Machine-learning estimates, not calculations

estimated HSE06 gives Bi at a site normally held by C next to the Y-on-Si substitution in 4H-SiC (remark: shallow levels aren't counted) a thermodynamic charge transition level (+2/+1) from the valence band of 0.38 eV.
ML-estimated HSE06 gives one O atom in an interstitial position with interstitial C as its nearest neighbour in beta-Ga2O3 (C2/m) (remark: shallow levels aren't counted) a -1/-2 charge-state transition energy above the VBM of 4.16 eV.
surrogate HSE06 predicts that the 1NN complex of an extra F atom between lattice sites with P at a site normally held by O in α-quartz SiO2 (remark: shallow levels aren't counted) has a transition level above valence band (+1/0) of 2.87 eV.
ML-predicted HSE06 gives a complex of As in place of one Hf atom and a La_Hf substitution in monoclinic HfO2 (remark: shallow levels aren't counted) a transition level above valence band (+2/+1) of 0.22 eV.
ML-HSE06 hybrid DFT predicts that a substitutional Li impurity at the Ga site neighboring a vanadium interstitial defect in hexagonal GaN (remark: shallow levels aren't counted) has an E(0/-) - E_VBM of 3.07 eV.
estimated HSE06 predicts that the C_O substitutional defect adjacent to Ta substituting for Zr in HfZrO4 (Pc) (an ordered alloy) (remark: shallow levels aren't counted) has a +7/+5 level, VBM-referenced of 2.32 eV.